cuspidine (Ca$_{4}$Si$_{2}$O$_{7}$F$_{2}$), praseodymium substitutional on calcium (PrCa), in the growth environment that most promotes this defect by ML-r2SCAN with HSE06 band edges (remark: further charges may be stable) => formation energy (E$_{F}$ = E$_{g}$/2) -0.88 eV